Estimates for ideal, clean interfaces

Compound, Method, Remark, Work of separation [J/m²]
In(101)/Ca2AsI(0001), ML-estimated r2SCAN+rVV10, this method failed a lab check: work of separation, 0.22
Cr3C(011)/Th(111), ML-estimated r2SCAN+rVV10, -, 3.79
CaZn2As2(10-11)/RbLaO2(0001), ML-estimated r2SCAN+rVV10, -, 0.23
Zn(0001) on B-terminated ScB2(11−21), ML-estimated r2SCAN+rVV10, "this method has passed no lab check, and failed one on pairs that react", 2.52
P21/c BaO2H2(001) on F-43m ZnS(111)B, ML-estimated r2SCAN+rVV10, -, 1.04
Dy(0001)/Ti2C(110), ML-estimated r2SCAN+rVV10, -, 3.46
Y2BiO2(001)/Gd2BiO2(101), ML-estimated r2SCAN+rVV10, -, 1.92
Pm-3m MgAu(110) on P4/mmm TiAl(101), ML-estimated r2SCAN+rVV10, -, 2.38